| Formula | Symmetry | Case | Method | Remark | Transition level below conduction band (+1/0) [eV] |
|---|---|---|---|---|---|
| orthorhombic bismuth niobate | - | Nb_Bi defect | ML-hybrid DFT (HSE06) | further charges may be stable | 0.94 |
| SrB2Se4 | Cccm | B_Se defect | ML-hybrid DFT (HSE06) | further charges may be stable | 1.27 |